Surrogate-model predictions for possibly hypothetical materials:

When Zn(0001) on TiAl-ended Ti3AlN(001) (antiperovskite structure) is calculated with ML-r2SCAN+rVV10 (remark: this method failed a lab check), the work of separation W_sep is 2.27 J/m².
We ran ML-r2SCAN+rVV10 on Sb(0001) on top of Sn-ended SrSnO3(010) (orthorhombic perovskite structure) (remark: this method failed a lab check) and found that its work of separation W_sep is 0.61 J/m².